Machine-learning estimates, not calculations

A gallium-site vacancy complexed with an arsenic-on-gallium antisite defect in ZB gallium arsenide was studied in ML-predicted HSE06 (remark: shallow levels aren't counted), where its transition level above valence band (+1/0) equals 0.09 eV.

Nb migration by the interstitial mechanism in Si3N4 (P63/m) (β-phase, charge +1) was studied in ML-predicted HSE06, where its migration barrier equals 0.77 eV.

Within ML-predicted r2SCAN, Pd migration by the vacancy mechanism in TaC (Fm-3m) (rock-salt, on C's site, paired with a vacancy of C) is found to have a migration barrier of 3.91 eV.

Within ML-predicted HSE06, strontium incorporated on the hafnium sublattice complexed with iodine incorporated on the oxygen sublattice in HfZrO$_4$ (HZO) (Pc, monoclinic) (an ordered alloy) is found to have a binding energy (positive if they attract) (between neutral defects) of 4.72 eV.

A silicon-site vacancy complexed with selenium incorporated on the carbon sublattice in 3C-silicon carbide was studied in ML-estimated HSE06, where its binding energy (positive if they attract) (Se_C(+2) + v_Si(-1) + e⁻ → Se_C–v_Si(0)) equals 4.28 eV.

Within ML-estimated HSE06, Lu on Hf's site next to Sr on Hf's site in HfO2 (Pca21) (remark: shallow levels aren't counted) is found to have a transition level above valence band (0/-1) of 0.89 eV.

Within estimated HSE06, nitrogen incorporated on the oxygen sublattice complexed with copper incorporated on the germanium sublattice in α-quartz germanium dioxide is found to have a binding energy (positive if they attract) (between neutral defects) of 2.89 eV.

K on Al's site next to Zr on Al's site in α-Al2O3 (R-3c) was studied in ML-predicted HSE06, where its binding energy (positive if they attract) (between neutral defects) equals 5.49 eV.

Nitrogen incorporated on the oxygen sublattice complexed with lutetium incorporated on the zinc sublattice in InGaZnO$_4$ (IGZO) (P2/m, monoclinic) (an ordered alloy) was studied in surrogate HSE06, where its binding energy (positive if they attract) (Lu_Zn(+1) + N_O(0) → Lu_Zn–N_O(+1)) equals -0.17 eV.

Within ML-predicted r2SCAN, interstitial palladium ($\mathrm{Pd_{i}}$) diffusion in monoclinic zirconia (P2$_1$/c, monoclinic) (q = +3) is found to have a migration barrier of 3.16 eV.

The vanadium interstitial complexed with indium incorporated on the scandium sublattice in bixbyite scandium oxide was studied in surrogate HSE06 (remark: shallow levels aren't counted), where its transition level above valence band (0/-1) equals 4.94 eV.

Within surrogate HSE06, germanium incorporated on the yttrium sublattice complexed with chlorine incorporated on the oxygen sublattice in C-type yttrium oxide is found to have a binding energy (positive if they attract) (Cl_O(-1) + Ge_Y(-3) → Cl_O–Ge_Y(-4)) of 1.46 eV.